Compound	Space group	System	Functional	Remark	Result
Ba2Ir	No. 186	-	ML-r2SCAN+rVV10	-	reflectance at 633 nm 36.6 %
Sr2Y(CO3)2F3	No. 60	T/K = 300	ML-DFT (r2SCAN)	-	median mean free path of heat carriers 15.2 nm
Sr2Pt3Ga	P63/mmc	-	ML-DFT (r2SCAN)	-	interband contribution to ε2 at 0.75 eV 43.1
Mn8B6Mo6W3Au3C3	No. 166	-	ML-DFT (r2SCAN)	-	reflectance at 450 nm 52.5 %
NiGa14	Fddd	-	ML-DFT (r2SCAN)	-	mean ε2 over 800–2500 nm (interband only, no Drude term) 100.9
V2BTe2	No. 166	-	ML-r2SCAN+rVV10	-	ε1 at 633 nm 10.3
MgIr2	No. 65	-	ML-DFT (r2SCAN)	-	minimum plasma frequency 3.63 eV
Ta2Zr3Si	P63/mmc	-	ML-DFT (r2SCAN)	-	imaginary permittivity ε″ at 633 nm 23.6
Li3CrCo2F12	P21	-	ML-r2SCAN+U	-	ratio of bulk to shear moduli (K/G) 1.79
aluminum (111)/tungsten carbide-structured molybdenum monocarbide (10−10) interface	-	-	ML-r2SCAN+rVV10	this method failed a lab check	work of adhesion Wad (at most 2γ_metal) 2.07 J/m2
CsDyS2	No. 166	O-on-S substitution, defect formation energy minimized over growth conditions	ML-r2SCAN+rVV10 with HSE06 band edges	further charges may be stable	formation energy in the 0 charge state with the Fermi level at the valence band maximum 1.07 eV
SrCuNbOSe2	No. 11	-	ML-DFT (r2SCAN)	-	binding energy of the electron polaron 50 meV
BaPt2S3	P41212	N on S's site	ML-hybrid DFT (HSE06)	further charges may be stable	acceptor level (-/0) below Ec 1.16 eV
K2LiAs	Cmcm	-	ML-r2SCAN+rVV10	-	vibrational free energy at 200 K -1.8 meV/atom
Cs4La3P4	No. 71	-	ML-DFT (r2SCAN)	-	modulus of elasticity 26.1 GPa
TlPF6	No. 166	-	ML-DFT (r2SCAN)	-	bulk modulus 25 GPa
CsLiGa2Te2Se2	No. 119	T/K = 300	ML-r2SCAN+rVV10	-	median mean free path of heat carriers 17.7 nm
MnIr3	P63/mmc	-	ML-DFT (r2SCAN)	-	volume-normalized absorption cross section of a small nanosphere in water (400–700 nm) 8.21 μm²/μm³
Pd2Ag8Sb	No. 14	-	ML-DFT (r2SCAN)	-	atomization energy per atom 3.10 eV per atom
NaN3	No. 140	-	ML-DFT (r2SCAN)	-	largest gap in the phonon spectrum 747 1/cm
P6_3/mmc boron nitride (0001) on a Pnnm iron diphosphide (101) substrate	-	-	ML-r2SCAN+rVV10	-	interface dipole potential -0.46 eV
Ba6Zn5Sn4Ge9	No. 12	-	ML-DFT (r2SCAN)	-	negative ratio of transverse to axial strain 0.226
RbNa3PbBr6	No. 194	-	ML-r2SCAN shifted to the HSE06 gap with spin–orbit coupling	-	refractive index for 589 nm light polarised parallel to the c-axis 1.88
CuCdMgTe3	No. 11	-	ML-r2SCAN+rVV10	-	DOS(EF) 0.347 per eV per atom